Machine-learning estimates, not calculations

Crystal; Functional; Remark; Result
P42/mnm IrO2(101) on P-3m1 CaMg2N2(0001); ML-estimated r2SCAN+rVV10; this method failed a lab check: work of separation; separation work 1.46 J/m²
I4/mmm MoSi2(101) on Ia-3 Gd2O3(110); ML-estimated r2SCAN+rVV10; this method failed a lab check: work of separation; separation work 1.44 J/m²
Fm-3m Ag(110) on Pbcm CaNb2O4(100); ML-estimated r2SCAN+rVV10; this method failed a lab check: work of separation; separation work 1.25 J/m²
tetragonal CaMoO₄(101)/trigonal SrZn₂As₂(101̄1); ML-estimated r2SCAN+rVV10; -; separation work 0.67 J/m²
B₂₇-TiB(101)/C15 ZrW₂(100); ML-estimated r2SCAN+rVV10; -; separation work 5 J/m²
bcc K(111)/orthorhombic Y₄C₅(010); ML-estimated r2SCAN+rVV10; -; separation work 0.95 J/m²
tetragonal V₃B₂(201)/cubic AgBr(110); ML-estimated r2SCAN+rVV10; this method failed a lab check: work of separation; separation work 1.99 J/m²
Y(0001) deposited on Mg-terminated aluminium diboride-structured MgB₂(0001); ML-estimated r2SCAN+rVV10; this method has passed no lab check, and failed one on pairs that react; ideal work of separation (W_sep) 2.04 J/m²
Pm-3m ThRh3(100) on Pm-3m SrHg(100); ML-estimated r2SCAN+rVV10; -; separation work 3.21 J/m²
tetragonal NbP(101)/AlB2-type ThNi₂(101̄1); ML-estimated r2SCAN+rVV10; -; separation work 3.64 J/m²
rhombohedral KLaS₂(101̄4)/cubic GeTe(110); ML-estimated r2SCAN+rVV10; -; separation work 0.45 J/m²
Fd-3m LiGa(110) on I41/amd HfSiO4(100); ML-estimated r2SCAN+rVV10; this method failed a lab check: work of separation; separation work 1.12 J/m²
cubic YSb(100)/tetragonal AgGaSe₂(101); ML-estimated r2SCAN+rVV10; this method failed a lab check: work of separation; separation work 0.62 J/m²
L12 Ni₃Si(110)/tetragonal CuGaTe₂(110); ML-estimated r2SCAN+rVV10; this method failed a lab check: work of separation; separation work 2.5 J/m²
hexagonal Pt₂Ge(112̄1)/half-Heusler YNiSb(110); ML-estimated r2SCAN+rVV10; this method failed a lab check: work of separation; separation work 2.51 J/m²
I4/mmm Gd2BiO2(001) on Fd-3m Ge(100); ML-estimated r2SCAN+rVV10; this method failed a lab check: work of separation; separation work 2.57 J/m²
tetragonal ZrSiS(001)/orthorhombic Y₃TaO₇(010); ML-estimated r2SCAN+rVV10; this method failed a lab check: work of separation; separation work 0.85 J/m²
I4/mmm ZrH2(101) on Fm-3m Al(110); ML-estimated r2SCAN+rVV10; -; separation work 1.9 J/m²
CuZn(110) deposited on Co2Si-structured Ni₂Si(101); ML-estimated r2SCAN+rVV10; this method has passed no lab check, and failed one on pairs that react; ideal work of separation (W_sep) 3.1 J/m²
orthorhombic Nb₃B₄(001)/cubic Cu₃TaS₄(110); ML-estimated r2SCAN+rVV10; this method failed a lab check: work of separation; separation work 1.82 J/m²
P63/mmc Ta2AlC(0001) on I4/mmm Cs2HgO2(110); ML-estimated r2SCAN+rVV10; this method failed a lab check: work of separation; separation work 2.64 J/m²
Tl(0001) deposited on Ta-terminated ε-Fe2N-structured Ta₂N(101̄1); ML-estimated r2SCAN+rVV10; this method has passed no lab check, and failed one on pairs that react; ideal work of separation (W_sep) 2.4 J/m²
C40 NbGe₂(101̄0)/rhombohedral KHoS₂(101̄4); ML-estimated r2SCAN+rVV10; this method failed a lab check: work of separation; separation work 1.11 J/m²
P63/mcm Hf5Ge3(10-11) on I4/mmm Y2BiO2(103); ML-estimated r2SCAN+rVV10; -; separation work 2.01 J/m²
hexagonal Ni₃N(0001)/cubic Na₂S(111); ML-estimated r2SCAN+rVV10; this method failed a lab check: work of separation; separation work 0.75 J/m²
orthorhombic Cu₃Sn(021)/trigonal ZrS₂(0001); ML-estimated r2SCAN+rVV10; this method failed a lab check: work of separation; separation work 0.62 J/m²
hexagonal Hf(0001)/hexagonal Sc₂O₂S(0001); ML-estimated r2SCAN+rVV10; this method failed a lab check: work of separation; separation work 1.83 J/m²
R-3c IrF3(10-14) on Fm-3m PbSe(110); ML-estimated r2SCAN+rVV10; -; separation work 1.83 J/m²
tetragonal ZnCN₂(110)/monoclinic BiO₂(111); ML-estimated r2SCAN+rVV10; -; separation work 0.7 J/m²
hexagonal AlN(112̄0)/cubic Rb₃AuO(110); ML-estimated r2SCAN+rVV10; -; separation work 0.47 J/m²
rock-salt LaBi(100)/tetragonal Ti₅Si₄(101); ML-estimated r2SCAN+rVV10; -; separation work 1.62 J/m²
C15 YPt₂(111)/hexagonal SrPd₅(112̄1); ML-estimated r2SCAN+rVV10; -; separation work 3.19 J/m²